At the ML-PBEsol level, the V2Mo5(201) surface [C2/m] shows a surface energy per unit area of 3.41 J/m². According to ML-HSE06, CaSiO3 [C2/c] has an optical permittivity ε_opt of 2.61.